Rough figures, taken from calculations and perturbed at random.

With approximate HSE06, the segregation energy from bulk Si for Si0.5Ge0.5 on (110) Si with Te substitution for either Ge or Si at the interface (2D concentration of 1.19×10¹⁴ atoms per cm²) (remark: the alloy is an ordered stand-in) is about -0.07 eV.
Using approximate r2SCAN, we find that the metastable ε(0/-) − E_v for the (Ge(La) + V(O)) complex in hexagonal La2O3 (P-3m1) is 2.88 eV.
Density functional theory with approximate HSE06 puts the E_c − ε(0/-) for the (As(Si) + V(Si)) complex in 4H-CSi (P6_3mc) (remark: As_Si–v_Si(0) can rearrange into a lower defect; As_Si–v_Si can rearrange into a lower defect) at 0.90 eV.
The entry for diffusion of interstitial As in rhombohedral FOY (1- charge state) (remark: The lowest form's or the saddle's largest moves, in the smaller cell and then in HSE06, add up to over 0.8 Å, so HSE06's value is less sure) records the approximate HSE06 E_mig for 3D diffusion as 0.6 eV.
The predicted valence-band edge of Al0.25Ga0.75N above that of GaN for the Al0.25Ga0.75N/GaN(0001) interface, using approximate HSE06, is -0.12 eV.
The approximate HSE06 metastable ε(3-/4-) − E_v for the (B(Be) + H(i)) complex in wurtzite BeO (P6_3mc) (remark: B_Be–H_i(-4) may not be converged) is about 8.50 eV.
Approximate r2SCAN ε(0/-) − E_v for the (Sc(Al) + N(i)) complex in AlN: 2.02 eV.
Applied to a substitutional indium impurity at the amorphous-Ti0.50Si0.50-on-Si contact (sample 10, atomic plane 1, Si site 1, first shell of 1 Ti and 4 Si), approximate HSE06 with spin–orbit coupling gives the impurity segregation energy from the bulk as -0.93 eV.
Applied to Be in place of Al or Ga at the interface of AlAs on GaAs(001) (1.56×10¹⁴ per cm²), approximate HSE06 gives the E(dopant in AlAs) − E(dopant in GaAs) as about 0.45 eV.
The table lists the approximate HSE06 E_bind for neutral defects (isolated defects minus complex) for the (F(i) + F(i)) complex in 4H-CSi as about 2.98 eV.
Our approximate r2SCAN+rVV10 with HSE06 band edges estimate of the conduction-band edge of RuAl2 above that of Li2Se for Fddd RuAl2(001) on Fm-3m Li2Se(110) is -0.33 eV.
If you need the E_bind for (H(i)–N(i)) (q = +4) formed from H(i) (q = +1) + N(i) (q = +3) (isolated defects minus complex) for the (H(i) + N(i)) complex in m-HfO2 (remark: H_i–N_i can rearrange into a lower defect; N_i can rearrange into a lower defect), approximate HSE06 gives -0.48 eV.
